Surrogate-model predictions

Formula	Space group	System	Method	Remark	Result
α-GaN	-	vacancy-In pair (V_Ga–In_Ga)	ML-estimated HSE06	-	pairing energy (In_Ga^{0} + V_Ga^{+1} → (In_Ga-V_Ga)^{+1}, positive if bound) 0.08 eV
monoclinic HfO2	-	Li-Li pair (Li_Hf–Li_Hf)	ML-predicted HSE06	shallow levels aren't counted	trap level E_t − E_v (0/+1) 0.57 eV
GaSb	F-43m	Si migration by the interstitial mechanism, zinc-blende, charge +2	surrogate r2SCAN	-	migration barrier 0.87 eV
alpha-BeO	-	Li-Ga pair (Li_Be–Ga_Be)	ML-estimated HSE06	-	pairing energy (Ga_Be^{-1} + Li_Be^{-1} → (Ga_Be-Li_Be)^{-2}, positive if bound) -0.37 eV
α-quartz SiO2	-	Nb-Al pair (Nb_Si–Al_Si)	ML-predicted HSE06	shallow levels aren't counted	trap level E_t − E_v (-2/-1) 7 eV
fcc Ir	-	vacancy-mediated Au diffusion on the Ir sublattice	ML-estimated r2SCAN	-	migration barrier 2.39 eV
beta-Ga2O3	-	Ta-Li pair (Ta_Ga–Li_Ga)	surrogate HSE06	shallow levels aren't counted	trap level E_t − E_v (+1/+2) 0.58 eV
monoclinic ZrO2	P21/c	vacancy-Mg pair (V_Zr–Mg_Zr)	ML-HSE06	-	pairing energy (neutral pair from neutral constituents, positive if bound) 1.14 eV
4H-SiC	P63mc	Cl on Si's site next to interstitial H	ML-estimated HSE06	-	pairing energy (neutral pair from neutral constituents, positive if bound) 2.78 eV
Si-I	-	Cl-Al pair (Cl_i–Al_Si)	ML-estimated HSE06	-	pairing energy (E_F at the CBM, positive if bound) 0.93 eV
zinc-blende ZnS	-	Ti interstitial migration, q=0	ML-r2SCAN	-	migration barrier 1.18 eV
hexagonal GeO2	-	Ti-F pair (Ti_Ge–F_O)	surrogate HSE06	-	pairing energy (F_O^{-1} + Ti_Ge^{0} → (F_O-Ti_Ge)^{-1}, positive if bound) 0.33 eV
zinc-blende ZnTe	-	Zn-Ti pair (Zn_Te–Ti_Zn)	estimated HSE06	shallow levels aren't counted	trap level E_t − E_v (0/+1) 1.65 eV
zinc-blende GaAs	F-43m	H-C pair (H_i–C_i)	ML-estimated HSE06	-	pairing energy (C_i^{0} + H_i^{+1} → (C_i-H_i)^{+1}, positive if bound) 1.4 eV
beta-Si3N4	-	O-Sb pair (O_i–Sb_Si)	ML-predicted HSE06	shallow levels aren't counted	trap level E_t − E_v (-2/-1) 5.39 eV
zinc-blende SiGe	F-43m	N-Zn pair (N_i–Zn_Si), ordered alloy	ML-estimated HSE06	-	pairing energy (neutral pair from neutral constituents, positive if bound) 0.97 eV